Within ML-DFT (r2SCAN), Rb2Hg7S8 in P3, no. 143 is found to have a predicted gap slope with log volume of 0.3 eV.

Ba4TiP4 in P42/nmc, no. 137 was studied in ML-r2SCAN+rVV10, where its predicted gap slope with log volume equals 1.1 eV.

Within ML-DFT (r2SCAN), Ir(OH)3 in P212121, no. 19 is found to have a predicted gap slope with log volume of -0.7 eV.

BaSi(BO3)2 in R-3 was studied in ML-r2SCAN+U, where its predicted gap slope with log volume equals -2.5 eV.

Within ML-DFT (r2SCAN), ZrRhF6 in R-3, no. 148 is found to have a predicted gap slope with log volume of -0.1 eV.

CaAlO3 in P1 was studied in ML-r2SCAN+U, where its predicted gap slope with log volume equals -1.1 eV.

SrNi3(CO3)4 in R32 was studied in ML-r2SCAN+U, where its predicted gap slope with log volume equals -2.8 eV.

Within ML-r2SCAN+rVV10, YHo2CdH24C24O24 in P-1, no. 2 (remark: 4f levels left out) is found to have a predicted gap slope with log volume of 1.5 eV.